compound & method & remark & VBM of the first layer relative to the second layer [eV] \\
\hline
InGaAs (In fraction 0.8125)/AlAsSb (Sb fraction 0.0625) grown on GaAs(001) & ML-HSE06 + spin-orbit coupling & this method failed a lab check & 0.67 \\
Al$_{0.0625}$Ga$_{0.9375}$As$_{0.3125}$P$_{0.6875}$/Al$_{0.1875}$Ga$_{0.8125}$As$_{0.75}$P$_{0.25}$ grown on In$_{0.5625}$Al$_{0.4375}$P(110) & ML-HSE06 + spin-orbit coupling & this method failed a lab check & -0.06 \\
Al0.5Ga0.5As/Hg0.6875Zn0.3125S0.75Se0.25 on GaAs(001) & ML-HSE06 + spin-orbit coupling & this method failed a lab check & 0.34 \\
CdSSe (Se fraction 0.375)/Cd$_{0.1875}$Mg$_{0.8125}$Se$_{0.9375}$Te$_{0.0625}$ grown on ZnTe(001) & ML-HSE06 + spin-orbit coupling & this method failed a lab check & 0.15 \\
InAs/Hg$_{0.4375}$Cd$_{0.0625}$Mg$_{0.5}$S$_{0.4375}$Te$_{0.5625}$ grown on GaSb(001) & ML-HSE06 + spin-orbit coupling & this method failed a lab check & 0.37 \\
InGaAs (In fraction 0.3125)/Sn grown on ZnSe(001) & ML-HSE06 + spin-orbit coupling & this method failed a lab check & -0.59 \\
Zn0.875Cd0.125Se/ZnSe on Zn0.75Cd0.25Se(001) & ML-HSE06 + spin-orbit coupling & this method failed a lab check & -0.02 \\
InGaAs (In fraction 0.5)/In$_{0.625}$Al$_{0.375}$As$_{0.75}$P$_{0.25}$ grown on InP(001) & ML-HSE06 + spin-orbit coupling & this method failed a lab check & 0.28 \\
SiGe (Ge fraction 0.09375)/InAlP (In fraction 0.375) grown on Si$_{0.5}$Ge$_{0.5}$(001) & ML-HSE06 + spin-orbit coupling & this method failed a lab check & 0.55 \\
AlAsSb (Sb fraction 0.25)/AlGaAs (Al fraction 0.0625) grown on In$_{0.75}$Al$_{0.25}$As(001) & ML-HSE06 + spin-orbit coupling & this method failed a lab check & -0.33 \\
Zn0.4375Cd0.5625Se/Cd0.25Mg0.75Se on InP(001) & ML-HSE06 + spin-orbit coupling & this method failed a lab check & 0.56 \\
GaAs/AlGaAs (Al fraction 0.6875) grown on InP(001) & ML-HSE06 + spin-orbit coupling & this method failed a lab check & 0.40 \\
In0.5Ga0.5P/Al0.875Ga0.125As on GaAs(001) & ML-HSE06 + spin-orbit coupling & this method failed a lab check & 0.01 \\
In0.875Ga0.125As/Al0.625Ga0.375As0.4375Sb0.5625 on InP(001) & ML-HSE06 + spin-orbit coupling & this method failed a lab check & -0.09 \\
In$_{0.0625}$Al$_{0.0625}$Ga$_{0.875}$Sb/AlGaSb (Al fraction 0.875) grown on GaSb(001) & ML-HSE06 + spin-orbit coupling & this method failed a lab check & 0.38 \\
In0.4375Ga0.5625P/AlAs0.6875P0.3125 on Al0.875Ga0.125As(001) & ML-HSE06 + spin-orbit coupling & this method failed a lab check & 0.19 \\
AlAsP (P fraction 0.5)/In$_{0.0625}$Al$_{0.9375}$As$_{0.25}$P$_{0.75}$ grown on GaP(001) & ML-HSE06 + spin-orbit coupling & this method failed a lab check & 0.10 \\
Si0.5Ge0.5/Al0.875Ga0.125As on Si0.78125Ge0.21875(001) & ML-HSE06 + spin-orbit coupling & this method failed a lab check & 0.56 \\
GaSb/In0.1875Al0.8125As0.375Sb0.625 on GaSb(001) & ML-HSE06 + spin-orbit coupling & this method failed a lab check & 0.52 \\
GaSb/MgS0.25Se0.75 on GaSb(001) & ML-HSE06 + spin-orbit coupling & this method failed a lab check & 2.33 \\
Zn$_{0.875}$Mg$_{0.125}$Se$_{0.9375}$Te$_{0.0625}$/Al$_{0.375}$Ga$_{0.625}$As$_{0.5}$P$_{0.5}$ grown on GaAs(001) & ML-HSE06 + spin-orbit coupling & this method failed a lab check & -0.51 \\
Al$_{0.6875}$Ga$_{0.3125}$P$_{0.375}$Sb$_{0.625}$/MgSTe (Te fraction 0.4375) grown on In$_{0.0625}$Al$_{0.375}$Ga$_{0.5625}$As(001) & ML-HSE06 + spin-orbit coupling & this method failed a lab check & 1.23 \\
InGaP (In fraction 0.4375)/In$_{0.4375}$Al$_{0.4375}$Ga$_{0.125}$P grown on Al$_{0.125}$Ga$_{0.875}$As(001) & ML-HSE06 + spin-orbit coupling & this method failed a lab check & 0.25 \\
GaAs0.625Sb0.375/In0.25Al0.75As0.5625Sb0.4375 on GaSb(001) & ML-HSE06 + spin-orbit coupling & this method failed a lab check & 0.43 \\